Estimates, from a fitted model

Columns: ML-estimated fundamental band gap [electron volts]; ML-estimated thermal conductivity [W/(m K)]; ML-estimated Debye temperature [kelvin]
Ba2CrTeO6 is 2.30 2.99 420
La0.3Y0.7H3 is 2.32 3.95 480
MgTa2Pb3O9 is 3.68 1.46 330
Ba1.25Sr0.75GdInTe5 is 1.36 0.59 170
MgBiBrO2 [I4/mmm] is 3.42 1.67 240
Rb5Cs6(BiO2)11 is 2.82 0.90 160
CsSn0.1Ge0.9Br3 is 2.36 0.430 140
CeCa2H7Ru is 1.73 2.61 420
Cd0.04Be0.96HgSiS4 is 3.14 1.33 290
Ag4Ta2O11 [Pca2_1] is 1.65 4.53 320
Na0.7Li0.3AsSe2 is 1.70 0.81 190
MgSr2Hg2Se5 is 1.75 0.465 190
TeSe2.3O0.7 is 1.63 1.03 160
KCl3 is 3.32 0.91 170
In4GeS7 is 2.10 1.18 240
Mo0.07W0.93Se2 is 1.59 26.1 230
InBr5O14 is 4.33 1.68 230
BaHo3Mg2N5 is 2.23 2.32 410
RbCrS2 [C2/c] is 1.51 2.13 300
Y1.9Tm0.1SO2 is 4.63 7.2 450
Cs0.02Li0.98H6C3BrN2 is 4.84 1.45 280
TmHS is 2.56 4.95 370
ClCo2BBr1.88I0.12O3 is 3.06 2.44 220
Cs2Zn0.95Cd0.05Bi2Se5 is 1.34 0.358 140
CdYO2Br [Pnma] is 3.82 2.86 270
Rb2PbBr1.67Cl4.33 is 2.65 0.51 130
CsCd4Ga0.5In4.5Te12 is 1.41 0.66 150
As4P2O15 is 4.57 8.0 550
Cu1.9Zn0.1O is 2.39 2.89 210
Eu2S2Se is 1.44 1.92 230
Bi1.83Sb0.17Te3 is 0.17 1.24 160
HgAu2S2 is 1.89 1.06 110